Approximate values: calculated results with some random noise added.

The approximate r2SCAN meta-GGA functional places the (0/-) charge transition level above the VBM for an Al–Zr defect pair (Al_{Hf}–Zr_{Hf}) in monoclinic HfO2 (P21/c) at about -0.1 eV.
With the approximate HSE06 hybrid DFT functional, the (+/0) charge transition level above the VBM for a B–vacancy defect pair (B_{Si}–v_{O}) in sinoite (Si2N2O) works out to 2.3 eV.
The short answer is that the approximate HSE06 hybrid DFT (2+/0) charge transition level above the VBM for a H–H defect pair (H_{i}–H_{i}) in cubic diamond (C) (remark: at or just beyond a band edge in HSE06) is -0.12 eV.
Approximate HSE06 hybrid DFT puts the (+/0) charge transition level above the VBM for B on Ga's site next to Li on Ga's site in wurtzite GaN (P63mc) (remark: the host may rearrange around B_Ga–Li_Ga(+1)) at about 0.22 eV.
The approximate PBE0 prediction for the (-/2-) charge transition level above the VBM of an Y–F defect pair (Y_{Hf}–F_{i}) in monoclinic HfO2 (P21/c) (remark: the host may rearrange around Y_Hf–F_i(-1); Y_Hf–F_i can rearrange into a lower defect) is about 2.5 eV.
Using approximate r2SCAN meta-GGA, we find that the (0/2-) charge transition level above the VBM for a Zr–O defect pair (Zr_{Hf}–O_{i}) in monoclinic HfO2 is about 1.7 eV.
Evaluating the (0/-) charge transition level above the VBM for N on O's site next to a vacancy of O in MgO (Fm-3m) with approximate r2SCAN meta-GGA gives 3.8 eV.
Within the approximate HSE06 hybrid DFT approximation, the (+/0) charge transition level above the VBM for a C–Ga defect pair (C_{As}–Ga_{As}) in GaAs takes the value about 0.0 eV.
The approximate r2SCAN meta-GGA (-/2-) charge transition level above the VBM for vanadium incorporated on the Si sublattice next to a C interstitial in 4H-SiC (P63mc) (remark: at or just beyond a band edge in HSE06) is 3.2 eV.
The table lists the approximate HSE06 hybrid DFT (0/2-) charge transition level above the VBM for Sr incorporated on the Hf sublattice (Sr_{Hf}) in HfZrO4 (Pc, chemically ordered alloy) as about 1.5 eV.
In approximate r2SCAN meta-GGA, the (+/0) charge transition level above the VBM associated with an Al–Hf defect pair (Al_{Y}–Hf_{Y}) in C-type Y2O3 is about 4.09 eV.
